Predictions of a model fitted to DFT for real and hypothetical materials:

an ML model of a dielectric-dependent hybrid with spin–orbit coupling run on interface of LaLuO3 with KSb0.5Ta0.5O3 on BaSnO3(001) (remark: this method failed a lab check) finished: conduction-band edge of KTa0.5Sb0.5O3 above that of LaLuO3 = -2.74 eV